Neural-network predictions for possibly hypothetical materials (not first-principles results)

28.9La2O3–27.3Sc2O3–43.8ZrO2 glass (mol%) by ML-r2SCAN+rVV10 (remark: a learned potential made the glass) -> ρ 5.35 g/cm3
Sb14As12Te74 glass by ML-r2SCAN+rVV10 (remark: a learned potential made the glass) -> ρ 5.74 g/cm3
glassy Co77B14Nb9 by ML-r2SCAN (remark: a learned potential made the glass) -> ρ 8.56 g/cm3
60SiO2–27HfO2–13SrO glass (mol%) by ML-r2SCAN+rVV10 (remark: a learned potential made the glass) -> ρ 4.33 g/cm3
65.5SiO2–21.5MgO–9B2O3–4Al2O3 glass (mol%) by ML-r2SCAN+rVV10 (remark: a learned potential made the glass) -> ρ 2.38 g/cm3
71.3WO3–22.3ZrO2–6.4Lu2O3 glass (mol%) by ML-r2SCAN+rVV10 (remark: a learned potential made the glass) -> ρ 5.78 g/cm3
W70N20Ni10 glass by ML-r2SCAN (remark: a learned potential made the glass) -> ρ 16.34 g/cm3
amorphous W35Ni39P12B14 by ML-r2SCAN (remark: a learned potential made the glass) -> ρ 12.74 g/cm3
amorphous Bi46Nb40Ti14 oxide by ML-r2SCAN+rVV10 (remark: a learned potential made the glass) -> ρ 6.44 g/cm3
51.5BaO–19.8Nb2O5–28.7TiO2 glass (mol%) by ML-r2SCAN+rVV10 (remark: a learned potential made the glass) -> ρ 4.77 g/cm3
53.8In2O3–36.9SiO2–9.2SnO2 glass (mol%) by ML-r2SCAN+rVV10 (remark: a learned potential made the glass) -> ρ 5.82 g/cm3
amorphous Ge66Hf30Nb4 oxide by ML-r2SCAN+rVV10 (remark: a learned potential made the glass) -> ρ 5.39 g/cm3
Hf0.74Mg0.19Si0.07O0.573N0.825 glass by ML-r2SCAN+rVV10 (remark: a learned potential made the glass) -> ρ 8.71 g/cm3
amorphous Hf44Al43Si13 oxide by ML-r2SCAN+rVV10 (remark: a learned potential made the glass) -> ρ 6.22 g/cm3
Ni64Al24Te12 glass by ML-r2SCAN (remark: a learned potential made the glass) -> ρ 7.20 g/cm3
Si0.81Y0.16Al0.03O0.762N0.762 glass by ML-r2SCAN+rVV10 (remark: a learned potential made the glass) -> ρ 3.24 g/cm3
glassy Fe69Co20P11 by ML-r2SCAN (remark: a learned potential made the glass) -> ρ 7.58 g/cm3
Ge33Sn36S31 glass by ML-r2SCAN+rVV10 (remark: a learned potential made the glass) -> ρ 4.92 g/cm3
49.7SiO2–25.4ZnO–10.5Ga2O3–14.4HfO2 glass (mol%) by ML-r2SCAN+rVV10 (remark: a learned potential made the glass) -> ρ 4.35 g/cm3
Ge50Sb37Se13 glass by ML-r2SCAN+rVV10 (remark: a learned potential made the glass) -> ρ 5.56 g/cm3
74.3SiO2–14.3Al2O3–11.4SrO glass (mol%) by ML-r2SCAN+rVV10 (remark: a learned potential made the glass) -> ρ 2.61 g/cm3
Al0.64Y0.2Si0.16O0.632N0.632 glass by ML-r2SCAN+rVV10 (remark: a learned potential made the glass) -> ρ 3.59 g/cm3
Si0.63Al0.37O0.907N0.605 glass by ML-r2SCAN+rVV10 (remark: a learned potential made the glass) -> ρ 2.86 g/cm3
41.8Al2O3–42.6ZrO2–15.6SiO2 glass (mol%) by ML-r2SCAN+rVV10 (remark: a learned potential made the glass) -> ρ 3.88 g/cm3